Surrogate-model predictions

{"formula": "LaMg2(111) (Fd-3m) on SrMg2N2(0001) (P-3m1)", "xc": "surrogate r²SCAN+rVV10", "remark": "this method failed a lab check: work of separation", "work of separation [J/m²]": 1.37}
{"formula": "NiSi(001) (Pnma) on Rb2Te(110) (Fm-3m)", "xc": "surrogate r²SCAN+rVV10", "remark": "this method failed a lab check: work of separation", "work of separation [J/m²]": 0.76}
{"formula": "TaAs2(20-1) (C2/m) on NaN3(01-12) (R-3m)", "xc": "surrogate r²SCAN+rVV10", "remark": "this method failed a lab check: work of separation", "work of separation [J/m²]": 0.38}
{"formula": "SrTl(110) (Pm-3m) on AlGa3N4(010) (Cm) [wurtzite (11-20)]", "xc": "surrogate r²SCAN+rVV10", "remark": "this method failed a lab check: work of separation", "work of separation [J/m²]": 1.29}
{"formula": "NbTe4(100) (P4/mcc) on NiGe(011) (Pnma)", "xc": "surrogate r²SCAN+rVV10", "work of separation [J/m²]": 0.71}
{"formula": "MoB(001) (I4_1/amd) on Dy(0001) (P6_3/mmc)", "xc": "surrogate r²SCAN+rVV10", "work of separation [J/m²]": 3.72}
{"formula": "Ag(111) (Fm-3m) on SiO2(001) (I-42d)", "xc": "surrogate r²SCAN+rVV10", "remark": "this method failed a lab check: work of separation", "work of separation [J/m²]": 1.01}
{"formula": "CoAl(110) (Pm-3m) on Zr5Te4(100) (I4/m)", "xc": "surrogate r²SCAN+rVV10", "work of separation [J/m²]": 1.21}